## (110)-oriented Ta₂S surface (Cmcm)
ML-r2SCAN+D4 results
γ_surf: 1.48 J/m²

## (102)-oriented Nb₄MoTe₄ surface (Cmmm)
ML-r²SCAN results
γ_surf: 0.16 J/m²

## Zr6Ge2B (P-62m), (10-10) surface
ML-r²SCAN results
γ_surf: 1.92 J/m²

## (111)-oriented Sc₂Tl surface (I4/mcm)
ML-r²SCAN results
γ_surf: 1.17 J/m²

## (201̄)-oriented TaO₄ surface (C2/m)
ML-r2SCAN+rVV10 results
γ_surf: 0.33 J/m²

## YBi(LaO3)2 (R-3), (0001) surface
ML-r²SCAN results
γ_surf: 0.81 J/m²

## (101̄)-oriented Rb₄Zr₃Te₁₆ surface (C2/c)
ML-r2SCAN+rVV10 results
γ_surf: 0.22 J/m²

## (001)-oriented PdCuSn₂ surface (P2₁/m)
ML-r²SCAN results
γ_surf: 0.89 J/m²